Learned estimates of DFT results for materials that may not exist (not calculations)

Calculations on Ca2KPI2 [P63/mmc] with ML-HSE yield an estimated Eg of 2.45 eV.
Calculations on BaCo(SeO4)2 [Pmn2_1] with ML-HSE yield an estimated Eg of 4.48 eV.
With ML-HSE06 with spin-orbit coupling, we obtain for LiBe2BS4 [Pmn21] an estimated Eg of 4.21 eV.
With ML-G0W0 with spin-orbit coupling, we obtain for La2Ti3O9 [P2/m] an estimated Eg of 3.89 eV.